Surrogate-model predictions

surrogate r2SCAN+rVV10 run on film of pentatungsten trisilicide (110) on copper germanium telluride (121) finished: ideal work of separation (W_sep) = 2.42 J m-2